A machine-learned model estimated all of the following values to approximate the stated functional; they are not calculations or measurements. Some random noise has been added.

ML-estimated HSE06 neutral binding energy (referenced to the two isolated neutral defects, positive if pairing is favoured) for the nearest-neighbour pair of the La-on-Zr substitution and substitutional In on the Zr site in zircon, ZrSiO4: about 0.32 eV.
For As occupying one S site as a nearest neighbour of an extra Al atom between lattice sites in MoS2 (P63/mmc), the complex binding energy (sum of the two neutral formation energies minus that of the neutral pair) expected from ML-estimated HSE06 is about 1.5 eV.
ML-estimated HSE06 puts the neutral-pair binding energy for Co occupying one N site paired with Mo on the Si sublattice at nearest-neighbour distance in orthorhombic Si2N2O at 1.8 eV.
Property: pairwise binding energy; system: the nearest-neighbour configuration of Bi on the O sublattice and a single Cl atom replacing O in rhombohedral LaAlO3 (remark: all defects neutral); ML-estimated HSE06 value: about 2.87 eV.
The ML-estimated HSE06 complex binding energy (sum of the two neutral formation energies minus that of the neutral pair) for Fe on the Mo sublattice and the Fe adatom side by side in monolayer MoSe2 is about 2.3 eV.
With the ML-estimated HSE06 functional, the pair binding energy (neutral charge states, negative if unbound) for the nearest-neighbour configuration of the O monovacancy and one P atom in place of a host O atom in hafnon, HfSiO4 works out to 3.18 eV.
For reference, the ML-estimated HSE06 defect-pair binding energy (all species neutral, positive for attraction) for a defect pair in 4H-SiC with one Nb atom in an interstitial position next to Cl occupying one C site is 2.2 eV.
With exchange and correlation described by ML-estimated HSE06, the neutral-state binding energy for tetragonal SrTiO3 with Bi at a site normally held by O sitting right next to C at a site normally held by Sr is about 6.25 eV.
With exchange and correlation described by ML-estimated HSE06, the pair binding strength (energy by which the neutral pair lies below its separate neutral constituents) for Sb occupying one As site in the first coordination shell of the Sc interstitial in zinc-blende BAs is 0.3 eV.
ML-estimated HSE06 puts the binding energy (drop in energy from two distant neutral defects to one neutral pair) for the 1NN complex of the Ag-on-B substitution with a single Se atom replacing N in BN (F-43m) at 3.3 eV.
ML-estimated HSE06 | the first-neighbour pair formed by one Al atom in place of a host Ca atom and one Cr atom in an interstitial position in CaF2 (Fm-3m) | pair stabilization energy (energy saved by combining two neutral defects into a neutral complex) | 1.4 eV
With ML-estimated HSE06, the neutral-pair binding energy (positive when the pair is more stable than its separate neutral parts) for interstitial Li trapped at the V_F defect in CaF2 is 2.1 eV.
For the nearest-neighbour pair of Se at a site normally held by S and a single Te atom replacing S in monolayer WS2, the binding energy (neutral pair relative to its separate neutral parts, positive if bound) at the ML-estimated HSE06 level of theory is 0.6 eV.
At the ML-estimated HSE06 level, the complex binding energy (sum of the two neutral formation energies minus that of the neutral pair) for N at an interstitial site directly beside Se occupying one As site in BAs (F-43m) is 1.3 eV.
